However they are worded, all statements below give machine-learned estimates of the named method's results, not calculations or measurements. Some random noise has been added.

Checked the ML-predicted HSE06 pairing energy for neutral pair from neutral constituents (positive if bound) for Zn at the Al position complexed with vanadium at the La position in rhombohedral AlLaO3 and got 3.80 eV.
The ML-predicted HSE06 result for the pair stabilization energy (energy saved by combining two neutral defects into a neutral complex) of Pd at a site normally held by W as a nearest neighbour of the Se monovacancy in ML WSe$_{2}$ is 1.5 eV.
Going by ML-predicted HSE06, the binding energy (positive if they attract) (between neutral defects) for interstitial aluminum neighboring a lithium atom occupying a zinc lattice site in zincblende zinc sulfide should be 4.54 eV.
The best-site segregation energy that ML-predicted r²SCAN assigns to one Mn atom in an interstitial position sitting between the TaGe$_{2}$ (CrSi2 type) film and the Si (001) surface (remark: an idealized interface) is about -2.15 eV.
Q: What is the ML-predicted r²SCAN interfacial dopant segregation energy for Ga at a site normally held by Si at the plane of contact between Lu$_{3}$Si$_{5}$ and Si (111) (remark: an idealized interface)? A: -1.23 eV.
The predicted E_bind for neutral pair from neutral constituents (energy cost of separating the pair) for the Alᵢ–Br_Ge complex in zinc-blende Si₀.₅Ge₀.₅ (an ordered alloy), using ML-predicted HSE06, is 3.26 eV.
Question: For one Hf atom in an interstitial position attached to a monovacancy with one In substituted in its first shell in diamond cubic Si (Fd-3m) (remark: all defects neutral), what is the stepwise interstitial binding energy in ML-predicted HSE06? Answer: 2.7 eV.
The binding energy E$_{b}$ (energy released on pairing) for neutral pair from neutral constituents for the Si–Ta complex (Si$_{\mathrm{Sb}}$–Ta$_{\mathrm{i}}$) in gallium antimonide, according to ML-predicted HSE06, is 1.11 eV.
When a film of Al$_{3}$Sc (111) on HfC (001) with 1.0e15 O atoms per square centimetre at the interface (remark: this method has passed no lab check, and failed one on pairs that react) is treated with ML-predicted r2SCAN+rVV10, the relaxed work of separation (cost per unit area of detaching the film, with the impurity on the more favourable face) is 0.7 J/m².
The ML-predicted r2SCAN+rVV10 value of the interfacial work of separation for a layer of W (110) on a substrate of N-terminated ε-TaN-structured TaN (11-21) with B at a coverage of 0.35 ML sandwiched between them (remark: this method has passed no lab check, and failed one on pairs that react) is about 4.0 J/m².
With exchange and correlation described by ML-predicted HSE06, the sequential binding energy (energy with which the preformed neutral cluster holds one further neutral interstitial) for an extra Na atom between lattice sites bound to a vacancy whose nearest neighbours include four Se in diamond-cubic Ge is 1.7 eV.
The short answer is that the ML-predicted r²SCAN interface segregation energy (lowest-energy interface site minus semiconductor bulk site) for substitutional B on the Ge site placed at the CuGa$_{2}$-on-Ge (111) interface (remark: an idealized interface) is -0.23 eV.
When interstitial Al next to interstitial Co in diamond-cubic Ge (Fd-3m) is treated with ML-predicted HSE06, the binding energy (positive if they attract) (between neutral defects) is 1.17 eV.
For reference, the ML-predicted r²SCAN segregation energy (energy change on moving the dopant from inside the semiconductor to its most stable interface site) for substitutional Te on the Si site at the interface of Si (111) with an overlayer of ZrMo$_{2}$ (remark: an idealized interface) is -2.02 eV.
Entry for the Au-As pair (Au_i–As_S) in 2H-molybdenum(IV) sulfide: ML-predicted HSE06 binding energy (positive if they attract) (between neutral defects) = 0.7 eV.
Using ML-predicted HSE06, we find that the E_b (> 0 is attractive) for neutral defects for S on Si's site next to interstitial Co in zinc-blende SiGe (F-43m, an ordered alloy) is 1.2 eV.
